Estimated by a model fitted to DFT

At the ML-estimated r²SCAN+rVV10 level, rhombohedral indium monoselenide (0001) grown on 4H silicon carbide (0001)B shows a work of separation W<sub>sep</sub> of 0.58 J/m^2. According to ML-estimated r²SCAN+rVV10, silica(100) (P4<sub>1</sub>2<sub>1</sub>2) grown on rhombohedral lithium cobalt oxide (0001) has a work of separation W<sub>sep</sub> of 1.42 J/m^2. According to ML-estimated r²SCAN+rVV10, cubic TbNiSb(100) grown on PbFCl-type NdSF(001) has a work of separation W<sub>sep</sub> of 1.41 J/m^2. According to ML-estimated r²SCAN+rVV10, hexagonal niobium diselenide (0001) grown on trigonal IrGe<sub>4</sub>(0001) has a work of separation W<sub>sep</sub> of 1.31 J/m^2. At the ML-estimated r²SCAN+rVV10 level, tetragonal Hf<sub>3</sub>Si<sub>2</sub>(110) grown on tetragonal zinc diphosphide (001) (remark: this method failed a lab check: work of separation) shows a work of separation W<sub>sep</sub> of 2.87 J/m^2. At the ML-estimated r²SCAN+rVV10 level, hexagonal magnesium telluride (10-10) grown on trigonal selenium(10-10) shows a work of separation W<sub>sep</sub> of 0.26 J/m^2. According to ML-estimated r²SCAN+rVV10, cubic Nb<sub>3</sub>Al<sub>2</sub>C(110) grown on rhombohedral PtTe(0001) has a work of separation W<sub>sep</sub> of 1.59 J/m^2. According to ML-estimated r²SCAN+rVV10, CrSi2-type niobium digermanide (0001) grown on monoclinic niobium diarsenide (10-1) has a work of separation W<sub>sep</sub> of 1.91 J/m^2. At the ML-estimated r²SCAN+rVV10 level, cubic ScPt(111) grown on cubic potassium magnesium fluoride (100) (remark: this method failed a lab check: work of separation) shows a work of separation W<sub>sep</sub> of 1.1 J/m^2. At the ML-estimated r²SCAN+rVV10 level, Nb-terminated 211 MAX-structured Nb<sub>2</sub>AlC(0001) with a zinc(0001) overlayer (remark: this method has passed no lab check, and failed one on pairs that react) shows a work of separation W<sub>sep</sub> of 3.43 J/m^2. According to ML-estimated r²SCAN+rVV10, inverse perovskite Ti<sub>3</sub>AlN(111) grown on face-centered cubic platinum(110) has a work of separation W<sub>sep</sub> of 5.78 J/m^2. At the ML-estimated r²SCAN+rVV10 level, hexagonal close-packed lutetium(0001) grown on cubic SrHg(100) shows a work of separation W<sub>sep</sub> of 2.16 J/m^2.